Estimated by a model fitted to DFT

* Ti3AlN(100) on top of FeCo(110): ML-estimated r2SCAN+rVV10 work of separation 3.98 J/m²
* Pb(111) on top of BaZnOS(110): ML-estimated r2SCAN+rVV10 (remark: this method failed a lab check: work of separation) work of separation 0.85 J/m²
* I4/mcm V5Si3(100) on P-6m2 NbN(10-10): ML-estimated r2SCAN+rVV10 work of separation 3.87 J/m²
* I4/mmm MoSi2(101) on Pmn21 WTe2(001): ML-estimated r2SCAN+rVV10 work of separation 0.61 J/m²